Estimated by a model fitted to DFT

1. wurtzite GaN, I-on-N substitution adjacent to one H atom in an interstitial position: surrogate HSE06 binding energy (positive if they attract) (I_N(+2) + H_i(-1) → I_N–H_i(+1)) 1.7 eV
2. cubic GaAs, Nb-on-Ga substitution next to Sn on the Ga sublattice: surrogate HSE06 binding energy (positive if they attract) (Fermi level at the conduction band's bottom) 0.09 eV
3. monoclinic HfO2 [P21/c], La_Hf-V_Hf pair: estimated HSE06 binding energy (positive if they attract) (Fermi level at the conduction band's bottom) -0.21 eV
4. wurtzite ZnO, 1NN complex of Mo at a site normally held by Zn with F at an interstitial site: ML-HSE06 complex binding energy with E_F at the conduction band's bottom 0.81 eV
5. rock-salt MgO, nearest-neighbor pair of Sc at a Mg site and Re substituting for Mg: ML-HSE06 binding energy (positive if they attract) (between neutral defects) 1.15 eV
6. quartz-type GeO2, Na interstitial beside Zr on the Ge site: ML-HSE06 binding energy of the neutral pair 0.3 eV
7. quartz (SiO2) [P3221], Nb_Si-Zn_Si pair: estimated HSE06 binding energy (positive if they attract) (between neutral defects) 4.43 eV
8. litharge-type SnO, Ga in place of one Sn atom next to Sc at a Sn site: ML-predicted HSE06 E_B (neutral) 0.66 eV